Estimated by a model fitted to DFT

ML-predicted r2SCAN+rVV10 run on cubic BaNbO3 (111) on a fcc Cu (111) substrate finished: interface separation energy = 2.45 J/m2
ML-predicted r2SCAN+rVV10 run on Ir (111)/YTaO4 (−111) (remark: this method failed a lab check: a work of adhesion's change between two substrates) finished: work of interfacial separation per unit area = 1.28 J/m2
ML-predicted r2SCAN+rVV10 run on antifluorite Rh2P (111) on a monoclinic Ti8Se3 (001) substrate finished: interface separation energy = 3.23 J/m2
ML-predicted r2SCAN+rVV10 run on hexagonal Ru (10-10) on a trigonal Ac2O3 (0001) substrate (remark: this method failed a lab check: work of separation) finished: interface separation energy = 1.98 J/m2
ML-predicted r2SCAN+rVV10 run on rhombohedral CaPdF6 (01-12) on a monoclinic SrBiO3 (011) substrate finished: interface separation energy = 1.29 J/m2
ML-predicted r2SCAN+rVV10 run on hexagonal MnBi (10-10) on an orthorhombic PtGe2 (101) substrate finished: interface separation energy = 1.5 J/m2
ML-predicted r2SCAN+rVV10 run on orthorhombic RbO (011) on a monoclinic HfO2 (11-1) substrate finished: interface separation energy = 0.4 J/m2
ML-predicted r2SCAN+rVV10 run on Sr(111) on MoO3(100) (molybdite structure) (remark: this method failed a lab check: a work of adhesion's change between two substrates) finished: work of interfacial separation per unit area = 4.33 J/m2